Estimated by a model fitted to DFT

According to surrogate r2SCAN+rVV10, P-3m1 Ti2O(0001) on Pm-3m LaB6(111) has a work of separation per unit area of 4.1 J/m2.